Machine-learning estimates for materials that may not exist

Calculations on amorphous hafnium lanthanum zirconium aluminum oxynitride (Hf0.49La0.21Zr0.17Al0.13O1.264N0.377) with ML-r2SCAN with HSE06's shift (remark: a learned potential made the glass; this method failed a lab check) yield an estimated Tauc gap of 3.8 eV. With ML-r2SCAN with HSE06's shift, we obtain for amorphous K80Fe20 oxide (remark: a learned potential made the glass; this method failed a lab check) an estimated Tauc gap of 3.4 eV. With ML-r2SCAN with HSE06's shift, we obtain for amorphous hafnium aluminum oxynitride (Hf0.55Al0.45O0.227N1.032) (remark: a learned potential made the glass; this method failed a lab check) an estimated Tauc gap of 3.2 eV. Calculations on a-S0.4Hf0.32Sb0.28 with ML-r2SCAN with HSE06's shift (remark: a learned potential made the glass; this method failed a lab check) yield an estimated Tauc gap of 1.7 eV.